Machine-learning estimates, not calculations

1. polar orthorhombic HfO2, C on Hf's site next to interstitial Mn: estimated HSE06 stabilization energy of the pair in C_Hf(-2) + Mn_i(0) → C_Hf–Mn_i(-2) 2.46 eV